Estimates, from a fitted model

# ML-estimated formation enthalpy per atom [eV/atom]; ML-estimated coefficient of thermal conductivity [W/(m K)]; ML-estimated highest phonon frequency [meV]; ML-estimated bulk modulus [GPa]
Na₃Nd₃FeF₁₅ = -3.66, 1.9, 65.4, 64
BeAlSiO4F = -3.38, 8, 138, 160
Co1.03Al1.97O4 = -2.87, 8, 94.1, 220
P-3m1 Ga2Ge2Se5 = -0.53, 1.8, 37.0, 37
Ag₉CoN₆Sr₃ = -0.01, 1.1, 72.7, 80
MnMo₄Si₃ = -0.41, 13, 58.9, 230
Cs₆K₃RbEu₃Cl₁₉ = -2.38, 0.9, 33.4, 17
ZnCo = -0.11, 44, 31.4, 150
K₂NaYCl₆ = -2.43, 1.2, 36.1, 19
Ca₂NCl = -1.81, 4.8, 53.9, 66
CaY₃F₁₁ = -4.40, 2.5, 63.4, 100
Cu₃AlS₃ = -0.68, 1.2, 53.9, 80
Tb₃As = -0.85, 1.5, 21.2, 57
TiH₀.₆Ge₁.₄ = -0.47, 19, 89.0, 120
P21/c Cs2PbBr6 = -1.36, 0.39, 23.4, 11
MgCu = -0.10, 200, 31.7, 69